Estimated by a model fitted to DFT

compound	symmetry	case	theory	remark	result
α-quartz SiO2	-	C_O–Fe_Si complex	ML-estimated DFT-HSE06	shallow levels aren't counted	triple acceptor level (3-/2-) above E_v 6.41 eV
GaN	-	Be_i–Cl_i complex	ML-predicted DFT-HSE06	-	pair binding energy for Be_i (q = +2) + Cl_i (q = +1) ⇌ (Be_i–Cl_i) (q = +3) (energy released on pairing) -0.51 eV
AlN	-	Mg_Al–Te_N complex	ML-DFT-HSE06	-	pair binding energy for Mg_Al (q = 0) + Te_N (q = +3) ⇌ (Mg_Al–Te_N) (q = +3) (energy released on pairing) 2.19 eV
Si	-	Ti_Si–N_i complex	ML-DFT-HSE06	-	pair binding energy for E_F at midgap (energy released on pairing) 0.7 eV
SiGe	F-43m	Ru hopping between interstitial positions, ordered zinc-blende, charge state +2	ML-estimated DFT-r2SCAN	-	migration barrier 1.17 eV
cubic CaF2	-	Y_Ca–Be_i complex	surrogate DFT-HSE06	shallow levels aren't counted	transition level (-/+) above E_v 8.83 eV
HfSiO4	I4_1/amd	V_Hf–V_Si complex	surrogate DFT-HSE06	shallow levels aren't counted	transition level (2-/0) above E_v 1.87 eV
monoclinic HfO2	P2_1/c	Co_i–Li_i complex	ML-predicted DFT-HSE06	-	pair binding energy for Co_i (q = -1) + Li_i (q = -1) ⇌ (Co_i–Li_i) (q = -2) (energy released on pairing) 0.25 eV
monoclinic Ga2O3	-	V_O–K_i complex	estimated DFT-HSE06	-	pair binding energy for Fermi level at the host's own trapped hole's level (energy released on pairing) -0.49 eV
ZnS	F-43m	vanadium hopping between interstitial positions, zinc-blende, charge state +2	surrogate DFT-HSE06	-	migration barrier 1.27 eV
alpha-quartz GeO2	P3_121	Cl_O–V_O complex	surrogate DFT-HSE06	-	pair binding energy for Fermi level at the host's own trapped hole's level (energy released on pairing) -0.75 eV
4H-SiC	-	Hf_C–Sn_Si complex	ML-estimated DFT-HSE06	-	pair binding energy for Hf_C (q = +1) + Sn_Si (q = 0) ⇌ (Hf_C–Sn_Si) (q = +1) (energy released on pairing) 0.24 eV
rutile TiO2	-	Li_Ti–Co_i complex	ML-DFT-HSE06	shallow levels aren't counted	triple acceptor level (3-/2-) above E_v 3.21 eV
h-BN	P63/mmc	Sr on B's site next to interstitial O	ML-estimated DFT-HSE06	-	pair binding energy for neutral pair from neutral constituents (energy released on pairing) 2.25 eV
LiTaO3	R3c	vanadium hopping between interstitial positions, rhombohedral, charge state +1	ML-predicted DFT-r2SCAN	-	migration barrier 1.59 eV
GaAs	-	H_i–Li_i complex	estimated DFT-HSE06	-	pair binding energy for E_F at midgap (energy released on pairing) 0.34 eV
monoclinic ZrO2	P2_1/c	N_O–S_O complex	surrogate DFT-HSE06	-	pair binding energy for neutral pair from neutral constituents (energy released on pairing) 0.55 eV
tetragonal SrTiO3	I4/mcm	Zn_Ti–Mn_i complex	ML-predicted DFT-HSE06	-	pair binding energy for Zn_Ti (q = -2) + Mn_i (q = +4) ⇌ (Zn_Ti–Mn_i) (q = +2) (energy released on pairing) 1.01 eV
2H-WSe2	P6_3/mmc	H_i–K_i complex	estimated DFT-HSE06	-	pair binding energy for H_i (q = 0) + K_i (q = +1) ⇌ (H_i–K_i) (q = +1) (energy released on pairing) 0.02 eV
AlAs	-	diffusion of As-site F via As vacancies, charge state +3	ML-estimated DFT-r2SCAN	-	migration barrier 2.43 eV
rutile SnO2	P42/mnm	Ga on Sn's site next to Lu on Sn's site	ML-predicted DFT-HSE06	shallow levels aren't counted	double acceptor level (2-/-) above E_v 1.46 eV
InGaZnO4	P2/m	S_O–Si_In complex, ordered alloy structure	ML-estimated DFT-HSE06	-	pair binding energy for neutral pair from neutral constituents (energy released on pairing) 0.22 eV
Si2N2O	Cmc2_1	Mg_Si–V_Si complex	ML-estimated DFT-HSE06	shallow levels aren't counted	transition level (6-/5-) above E_v 5.26 eV
cubic Y2O3	Ia-3	As_O–Li_Y complex	estimated DFT-HSE06	shallow levels aren't counted	transition level (+/3+) below E_c 3.8 eV